Rough figures, taken from calculations and perturbed at random.

[approximate DFT-r2SCAN] The E$_{seg}$ (relative to bulk In$_{0.5}$Ga$_{0.5}$P) for Sc incorporated on Ga or In sites at the In$_{0.5}$Ga$_{0.5}$P/GaAs(001) heterojunction interface (0.78×10¹⁴ per cm²) is 0.1 eV.
The approximate DFT-r2SCAN number for the E$_{seg}$ (relative to bulk Si$_{0.5}$Ge$_{0.5}$) of Si$_{0.5}$Ge$_{0.5}$ on Ge(001) with a substitutional Te impurity (Ge or Si site) at the interface (0.78×10¹⁴ per cm²) (remark: the alloy is an ordered stand-in) is about 0.11 eV.
For Te substituting for Ge or Si at the Si/Si$_{0.75}$Ge$_{0.25}$(001) interface (1.66×10¹⁴ per cm²) (remark: the alloy is an ordered stand-in), the energy change on moving the impurity from bulk silicon to the interface expected from approximate DFT-HSE06 is about -0.02 eV.
Approximate DFT-HSE06 puts the E$_{seg}$ (relative to bulk AlAs) for interfacial As-site Bi in the AlAs/GaAs(001) heterostructure (1.56×10¹⁴ per cm²) at -0.42 eV.
With approximate DFT-HSE06, the E$_{seg}$ (relative to bulk In$_{0.5}$Al$_{0.5}$As) for interstitial Cl at the In$_{0.5}$Al$_{0.5}$As/InP(001) interface (1.43×10¹⁴ per cm²) (remark: a nearly equal site gives another shift) is about 0.1 eV.
For Mg incorporated on Al or Ga sites at the AlAs/GaAs(001) heterojunction interface (1.56×10¹⁴ per cm²), approximate DFT-HSE06 gives the E$_{seg}$ (relative to bulk AlAs) as 0.0 eV.
According to approximate DFT-r2SCAN, the E$_{seg}$ (relative to bulk In$_{0.25}$Ga$_{0.75}$As) for interfacial As-site N in the In$_{0.25}$Ga$_{0.75}$As/GaAs(001) heterostructure (0.78×10¹⁴ per cm²) equals 0.0 eV.
The E$_{seg}$ (relative to bulk Si$_{0.75}$Ge$_{0.25}$) obtained with approximate DFT-r2SCAN for As in place of Ge or Si at the interface of Si0.75Ge0.25 on Si(110) (1.19×10¹⁴ per cm²) (remark: the alloy is an ordered stand-in) is about 0.06 eV.
This section concerns Al incorporated on Ga or In sites at the In$_{0.25}$Ga$_{0.75}$As/GaAs(001) heterojunction interface (1.56×10¹⁴ per cm²), whose E$_{seg}$ (relative to bulk In$_{0.25}$Ga$_{0.75}$As) in approximate DFT-r2SCAN is -0.1 eV.
According to approximate DFT-r2SCAN, the energy change on moving the impurity from bulk silicon to the interface for a substitutional Al impurity (Ge or Si site) at the Si$_{0.5}$Ge$_{0.5}$-on-Si(001) interface (0.84×10¹⁴ per cm²) (remark: the alloy is an ordered stand-in) equals -0.33 eV.
This section concerns Zn incorporated on Al or In sites at the In$_{0.5}$Al$_{0.5}$As/InP(001) heterojunction interface (1.43×10¹⁴ per cm²), whose E$_{seg}$ (relative to bulk In$_{0.5}$Al$_{0.5}$As) in approximate DFT-r2SCAN is about 0.00 eV.
According to approximate DFT-r2SCAN, the E$_{seg}$ (relative to bulk InP) for Sn incorporated on Ga or In sites at the In$_{0.5}$Ga$_{0.5}$As/InP(001) heterojunction interface (1.43×10¹⁴ per cm²) equals -0.29 eV.
With approximate DFT-r2SCAN, the energy change on moving the impurity from bulk silicon to the interface for the sodium interstitial defect at the interface formed by Si$_{0.75}$Ge$_{0.25}$ on the (001) face of silicon (0.84×10¹⁴ per cm²) (remark: the alloy is an ordered stand-in) is about -0.1 eV.
Q: What is the approximate DFT-HSE06 E$_{seg}$ (relative to bulk Si$_{0.5}$Ge$_{0.5}$) for Li as an interstitial at the interface of Si0.5Ge0.5 on Si(001) (1.69×10¹⁴ per cm²) (remark: the alloy is an ordered stand-in)? A: about 0.05 eV.
The approximate DFT-HSE06 energy change on moving the impurity from bulk silicon to the interface for a substitutional Al impurity (Ge or Si site) at the Si$_{0.5}$Ge$_{0.5}$-on-Si(001) interface (1.69×10¹⁴ per cm²) (remark: the alloy is an ordered stand-in) is -0.32 eV.
The approximate DFT-HSE06 E$_{seg}$ (relative to bulk InP) for Zn incorporated on Ga or In sites at the In$_{0.5}$Ga$_{0.5}$As/InP(001) heterojunction interface (1.43×10¹⁴ per cm²) is -0.28 eV.
